Values estimated by a neural network for possibly hypothetical materials (not calculations).

We ran ML-r²SCAN+rVV10 with HSE06 band edges on a graphite contact to monolayer bismuth oxychloride (remark: this method failed a lab check) and found that its barrier height Φ_Bn is 0.0 eV.
We ran ML-r²SCAN+rVV10 with HSE06 band edges on a nickel disilicide (111) contact to monolayer WSSe (Se side down) (remark: this method failed a lab check) and found that its barrier height Φ_Bn is 1.1 eV.
When monolayer HfSe2 on NiSi2(110) is calculated with ML-r²SCAN+rVV10 with HSE06 band edges (remark: this method failed a lab check), the barrier height Φ_Bn is 0.3 eV.
We ran ML-r²SCAN+rVV10 with HSE06 band edges on monolayer GeSe on RhTe2 (remark: this method failed a lab check) and found that its barrier height Φ_Bn is 1.5 eV.
We ran ML-r²SCAN+rVV10 with HSE06 band edges on monolayer phosphorene on TiS2 (remark: this method failed a lab check) and found that its barrier height Φ_Bn is 1.3 eV.
When monolayer BiOBr on Sn(100) is calculated with ML-r²SCAN+rVV10 with HSE06 band edges (remark: this method failed a lab check), the barrier height Φ_Bn is -0.3 eV.
We ran ML-r²SCAN+rVV10 with HSE06 band edges on a Td-WTe2 contact to monolayer zirconium disulfide (remark: this method failed a lab check) and found that its barrier height Φ_Bn is 0.3 eV.
When a hafnium ditelluride contact to monolayer tin monosulfide is calculated with ML-r²SCAN+rVV10 with HSE06 band edges (remark: this method failed a lab check), the barrier height Φ_Bn is 1.7 eV.
We ran ML-r²SCAN+rVV10 with HSE06 band edges on a vanadium ditelluride contact to monolayer hafnium diselenide (remark: this method failed a lab check) and found that its barrier height Φ_Bn is 0.3 eV.
We ran ML-r²SCAN+rVV10 with HSE06 band edges on a nickel ditelluride contact to monolayer WSi2N4 (remark: this method failed a lab check) and found that its barrier height Φ_Bn is 1.6 eV.
When a tantalum (111) contact to monolayer antimony telluride is calculated with ML-r²SCAN+rVV10 with HSE06 band edges (remark: this method failed a lab check), the barrier height Φ_Bn is 0.0 eV.
When a rhodium ditelluride contact to monolayer MoSi2N4 is calculated with ML-r²SCAN+rVV10 with HSE06 band edges (remark: this method failed a lab check), the barrier height Φ_Bn is 1.4 eV.